Surrogate-model predictions

Task: estimate the ML-predicted HSE06 result for the 1NN complex of interstitial Li with C substituting for O in α-quartz SiO2 (P3221) (remark: shallow levels aren't counted).
Answer: ε(+3/+2) − E_V 1.06 eV

Q: What does ML-HSE06 give for the Ca_Al-Zn_Al pair in α-Al2O3?
A: The pair binding energy at total charge +2 is 0.32 eV.

Q: What does surrogate HSE06 give for interstitial Cu beside F in place of one Ge atom in diamond-cubic Ge (Fd-3m)?
A: The binding energy (positive if they attract) (F_Ge(0) + Cu_i(+1) → F_Ge–Cu_i(+1)) is 0.87 eV.

Q: What does ML-predicted HSE06 give for the Ge_Si substitutional defect and As on the Si sublattice side by side in Si-I?
A: The binding energy of the +1 complex is -0.01 eV.